# Predictions of a model fitted to DFT (not first-principles results)

Ge$_{47}$Se$_{33}$Si$_{20}$ glass; ML-r2SCAN+rVV10 (remark: a learned potential made the glass); formation energy per atom (E$_{form}$): -0.04 eV/atom
Cu$_{3}$Au$_{2}$ (space group P4/m), (2 0 1) surface plane; ML-r2SCAN; vacuum work function: 4.87 eV
ordered ZnTe$_{0.75}$Se$_{0.25}$ (space group P-4m2), neutral Zn vacancy (V$_{Zn}$), at the Zn-rich extreme; ML-r2SCAN+rVV10; defect formation energy: 2.57 eV
VTe$_{2}$/GaSe monolayer contact; ML-r2SCAN+rVV10 with HSE06 band edges (remark: this method failed a lab check); Schottky barrier to the conduction band: 1.42 eV
ScSbO$_{4}$ (space group P2/c); ML-evGW0; predicted band gap E$_{g}$: 5.74 eV
Lu$_{5}$AlS$_{9}$ (space group Pnnn), Lu antisite on the Al site (Lu$_{Al}$), optimal growth conditions for forming the defect; ML-r2SCAN with HSE06 band edges (remark: further charges may be stable); formation energy with the Fermi level at midgap: 0.94 eV
Zr (0001)/ZnO (11-20) Schottky contact; ML-r2SCAN+rVV10 with HSE06 band edges (remark: this method failed a lab check); Schottky barrier to the conduction band: -0.10 eV
CaHo$_{2}$Zn$_{5}$In$_{2}$S$_{12}$ (space group Pmn2$_{1}$), (0 1 0) surface plane; ML-r2SCAN+rVV10 (remark: 4f levels left out); E$_{vac}$ − E$_{VBM}$: 6.18 eV
C$_{60}$H$_{40}$ glass (1.626 g/cc); ML-r2SCAN+rVV10 (remark: a learned potential made the glass); Young's modulus of elasticity: 79 GPa
NaTmS$_{2}$ (0001) with a SnSe (100) [Pnma] overlayer; ML-r2SCAN+rVV10 with HSE06 band edges (remark: 4f levels left out); valence band offset of SnSe with respect to NaTmS$_{2}$: 0.17 eV
Si$_{2}$CN$_{4}$ (space group P6$_{3}$/m), N vacancy (V$_{N}$); ML-r2SCAN+rVV10 with HSE06 band edges (remark: further charges may be stable); (+/0) defect level above the top of the valence band: 2.76 eV
Ba6La3Ga2GeV6O27 (space group P-31m), (10-11) surface; ML-r2SCAN; surface energy: 1.00 J m-2